Machine-learning estimates, not calculations

* 4H-SiC, substitutional vanadium on the Si site complexed with substitutional Ga on the Si site: surrogate HSE06 (remark: shallow levels aren't counted) trap level E_t − E_v (0/1-) 1.57 eV
* wurtzite AlN (space group P63mc), Ga_Al-Nb_Al pair: surrogate HSE06 defect-pair binding energy for Ga_Al(0) + Nb_Al(0) → Ga_Al–Nb_Al(0) 0.03 eV
* YOF, -2 state of Ti substituting Y and migrating via a Y vacancy, rhombohedral: ML-predicted r2SCAN long-range migration barrier 3.08 eV
* Cu2O, +6 state of W in interstitial configuration, cuprite: estimated HSE06 kinetic barrier to long-range diffusion 1.49 eV
* monoclinic HfO2, Ba on Hf's site next to a vacancy of Hf: ML-estimated HSE06 (remark: shallow levels aren't counted) -2/-4 thermodynamic level below the CBM 3.29 eV
* zinc-blende AlAs (space group F-43m), La_Al-Ti_Al pair: ML-estimated HSE06 (remark: shallow levels aren't counted) 0/-1 charge-state transition energy above the VBM 1.97 eV
* diamond-cubic Ge, P-on-Ge substitution with the O-on-Ge substitution as its nearest neighbour: ML-estimated HSE06 energy lowering upon pairing, O_Ge(-2) + P_Ge(+1) → O_Ge–P_Ge(-1) 1.41 eV
* rock-salt MgO, single Cu interstitial immediately neighbouring one P atom in place of a host O atom: ML-estimated HSE06 binding energy in the neutral charge state 4.5 eV
* fluorite CeO2, sodium in place of one cerium atom paired with a missing cerium atom: ML-predicted HSE06 binding energy (positive if they attract) (Na_Ce(-2) + v_Ce(0) → Na_Ce–v_Ce(-2)) 1.12 eV
* low quartz (SiO2), Li_i interstitial beside a Li_i interstitial: surrogate HSE06 (remark: shallow levels aren't counted) transition level for +2/0 relative to the VBM 4.97 eV
* In0.5Ga0.5As, with In and Ga in alternate (001) planes (the real alloy is mostly random), Ba on Ga's site next to S on As's site: estimated HSE06 binding energy when E_F lies at the conduction band's bottom 0.83 eV
* zinc-blende ZnS, F_S + V_S complex [+1]: ML-r2SCAN long-range migration barrier 2.54 eV
* Hf0.5Zr0.5O2 in hafnia's polar orthorhombic form, with Hf and Zr in alternate (001) planes, first-neighbour pair formed by a single P atom replacing Hf and Ti occupying one Hf site: ML-estimated HSE06 reaction energy gain for P_Hf(+1) + Ti_Hf(0) → P_Hf–Ti_Hf(+1) 0.39 eV
* sapphire (Al2O3), substitutional C on the Al site and an interstitial Cu atom on neighbouring sites: estimated HSE06 (remark: shallow levels aren't counted) transition level above valence band (+1/0) 4.16 eV
* Ag (space group Fm-3m), Ta(Ag) diffusing via V(Ag), fcc: estimated r2SCAN hopping barrier for long-range diffusion 0.75 eV
* β-Ga2O3, substitutional As on the O site and the Al-on-Ga substitution on neighbouring sites: surrogate HSE06 binding energy (Fermi level at the conduction band's bottom) -0.18 eV
* monoclinic ZrO2, nearest-neighbor pair of lithium at a zirconium site and hafnium substituting for zirconium: estimated HSE06 binding energy (positive if they attract) (Hf_Zr(0) + Li_Zr(-1) → Hf_Zr–Li_Zr(-1)) 0.04 eV
* CdTe (space group F-43m), migration of interstitial germanium, zinc-blende, charge +2: ML-HSE06 kinetic barrier to long-range diffusion 0.85 eV
* bulk 2H-MoS2, mobile interstitial W, q = +6: ML-estimated r2SCAN rate-limiting migration barrier 1.6 eV
* cubic BN, Cr atom at an interstitial site beside Fe substituting for B: ML-predicted HSE06 (remark: shallow levels aren't counted) +2/+1 level below the conduction band minimum 4.4 eV
* ZnTe (space group F-43m), C_i(0), zinc-blende: ML-HSE06 long-range migration barrier 0.77 eV
* rutile (TiO2), Na occupying one Ti site and the C interstitial on neighbouring sites: estimated HSE06 binding energy of the pair in charge state +3 0.81 eV
* SnO (space group P4/nmm), -1 state of interstitially diffusing As, tetragonal: ML-estimated r2SCAN migration barrier 0.97 eV
* 2H-WSe2, Mn on W's site next to Si on W's site: estimated HSE06 charge-neutral pair binding energy 0.52 eV